Surrogate-model predictions for possibly hypothetical materials (not simulated directly)

[ML-r²SCAN and r²SCAN+rVV10] C15H11BrN2O (space group P-1): ε_s = 4.12
[ML-r²SCAN, with HSE06's ε∞] SrZr3O7 (space group C2/m, No. 12): ε_s = 15.9
[ML-r²SCAN and r²SCAN+rVV10] K2CeSe3 (space group C2/m, No. 12): ε_s = 12.3
[ML-r²SCAN] MgAlSbTe (space group R3m, No. 160): ε_s = 9.7